Rough figures, taken from calculations and perturbed at random.

In the case of Pt in the Co matrix (T = 900 K), the segregation energy at the deepest site from approximate r2SCAN is -0.91 eV.
Turning to B in the Pd matrix (T = 450 K), the approximate r2SCAN segregation energy at the deepest site amounts to -0.72 eV.
System: Sb in the Ni matrix (T = 600 K); functional: approximate r2SCAN; segregation energy at the deepest site: about -0.87 eV.
Approximate r2SCAN puts the segregation energy at the deepest site for Si in an hcp Co matrix (T = 850 K) at about -0.44 eV.
Approximate r2SCAN puts the segregation energy at the deepest site for Ti in an hcp Co matrix (T = 600 K) at about -0.41 eV.
In approximate r2SCAN, the segregation energy at the deepest site associated with Cr in the W matrix (T = 500 K) is about -0.7 eV.
Using approximate r2SCAN, we find that the segregation energy at the deepest site for Cu in Ni at 600 K is -0.08 eV.
We consider Ru in Al at 750 K, for which the approximate r2SCAN segregation energy at the deepest site is -0.7 eV.
The value we adopt for the approximate r2SCAN segregation energy at the deepest site of Bi in the Ag matrix (T = 500 K) is about -0.75 eV.
The entry for Ga in the W matrix (T = 800 K) records the approximate r2SCAN segregation energy at the deepest site as about -1.37 eV.
Evaluating the segregation energy at the deepest site for Co in the Ni matrix (T = 400 K) with approximate r2SCAN gives 0.08 eV.
The segregation energy at the deepest site for K in the Au matrix (T = 650 K), according to approximate r2SCAN, is -1.1 eV.
For Br in Ti at 750 K, we find the approximate r2SCAN segregation energy at the deepest site to be about -1.28 eV.
